At the ML-r²SCAN level, Hf2TiPd (P4/mmm) shows a bulk modulus B of 127 GPa.
At the ML-HSE06 level, VNi2Te2Se (P21/m) shows an estimated band gap of 0.0 eV.
At the ML model of a learned potential level, amorphous titanium tantalum silicon oxynitride (Ti0.39Ta0.31Si0.3O1.818N0.225) shows a density ρ of 4.6 g/cm3.
According to ML-HSE06, Nb3SIF3Cl3 (P-42m) has an estimated band gap of 1.7 eV.
At the ML-TASK level, YbNaGeO4 (Pnma) shows an estimated band gap of 1.4 eV.
At the ML-r²SCAN level, ZnCN2 (Cmce) shows an effective mass (holes) of 1.1 m_0.
According to ML-r²SCAN+rVV10 with HSE06 band edges, a cubic InAs(110)/cubic BP(110) heterostructure has a valence-band offset (film minus the substrate) of -0.1 eV.
At the ML-r²SCAN level, a neutral vacant silicon site in Bi4Li5Si4O16F (I-4) (at the Si-rich extreme) shows a formation energy E_f of 12.4 eV.